Surrogate-model predictions

SiC (space group F-43m), Ti_C-V_C pair carrying total charge +2, 3C by ML-r2SCAN -> migration enthalpy 6.26 eV
ZnSe (space group F-43m), +1 state of interstitial As, zinc-blende by ML-predicted r2SCAN -> migration barrier 0.51 eV